A fitted model's guesses for possibly hypothetical materials (not calculations)

crystal  space group  functional  predicted minimum direct energy gap [eV]
Sr₂CaSnS₄  Pc  ML-r2SCAN+rVV10  1.63
AgSr2CrO4(SO4)(OH)  P3121  ML-DFT (PBEsol)  1.41